README: all listed values are machine-learned estimates of what the stated method would give and should not be cited as calculations or measurements. Some random noise has been added.

Evaluating the interface segregation energy for an interface between Gd5Si3 and Si(111) containing the hydrogen interstitial (remark: an idealized interface) with surrogate r²SCAN gives -1.5 eV.
With exchange and correlation described by surrogate HSE, the interstitial trapping energy for diamond-cubic Ge (Fd-3m) containing titanium at an interstitial site attached to a vacancy whose nearest neighbours include four Si (remark: all defects neutral) is 3.69 eV.
The surrogate r²SCAN value of the bulk-to-interface segregation energy for aluminum on the Si sublattice at the interface of ScGe on Si(001) (remark: an idealized interface) is -1.8 eV.
[surrogate HSE] The binding energy of the complex (neutral pair from neutral constituents, positive means attraction) for the Pd_i–N_i complex in alpha-alumina is 5.3 eV.
Property: complex binding energy for neutral defects (positive means attraction); system: In_{W}-Na_{i} in 2H-WS2 (#194); surrogate HSE value: 1.5 eV.
According to surrogate HSE, the binding energy of the complex (positive if bound) for neutral defects for the (V_Hf–W_Hf) defect complex in o-hafnium(IV) oxide (Pca2₁) equals 2.5 eV.
The surrogate r²SCAN data give the solute segregation energy (energy with the dopant at its preferred interface site less that with it in the semiconductor) for In0.8Nb0.2O1.7 on Si(001) with the manganese interstitial at the interface (remark: an idealized interface; a learned potential made the glass) as about 0.0 eV.
Surrogate r²SCAN puts the segregation energy (dopant energy at the best interface site minus that inside the semiconductor) for the manganese interstitial at the interface of SiGe3(001) with an overlayer of Dy0.6Hf0.4O1.7 (remark: an idealized interface; a learned potential made the glass) at -5.3 eV.
With the surrogate r²SCAN functional, the segregation energy per atom (most stable interface position minus a position inside the semiconductor) for the In/Si(110) interface with a substitutional aluminum atom (remark: an idealized interface) works out to -1.14 eV.
In surrogate HSE, the pairing energy (neutral pair from neutral constituents, energy cost of separating the pair) associated with the Ta–W complex (Ta_i–W_i) in α-Ge is 1.4 eV.
What does surrogate HSE give for the binding energy (positive if they attract) (between neutral defects) of In on Si's site next to Ru on Si's site in diamond cubic Si (Fd-3m)? 0.04 eV.
The surrogate r²SCAN data give the impurity-modified work of separation for a film of Mo(110) on Fe2P-type Pd2Si(10-11) with fluorine at 12.9 atoms per nm² at the interface (remark: not checked against measurements) as 0.17 J m⁻².
Estimated binding energy (positive if they attract) (between neutral defects) for the tungsten–zirconium complex (W(i)–Zr(i)) in Si (surrogate HSE): 1.4 eV.
Property: interfacial work of separation; system: MnP-type NiGe(111) coated with Cu(111), with fluorine at an areal density of 6.1 nm^-2 at the boundary (remark: this method has passed no lab check, and failed one on pairs that react); surrogate r2SCAN+rVV10 value: 1.10 J m⁻².
For a vacancy of Te next to Re on Zn's site in ZnTe (F-43m), we find the surrogate HSE E_b (neutral pair from neutral constituents, isolated defects minus complex) to be 0.63 eV.
With exchange and correlation described by surrogate HSE, the binding energy (positive if they attract) (between neutral defects) for the Mo-Br pair (Mo(i)–Br(Si)) in silicon (Si) is about 1.98 eV.
Checked the surrogate r²SCAN interfacial work of separation (both surfaces relaxed, impurity retained by the one that binds it more strongly) for rutile-type MgF2(110) coated with In(101), with 10.1 boron atoms per square nanometre at the boundary (remark: not checked against measurements) and got 0.36 J m⁻².
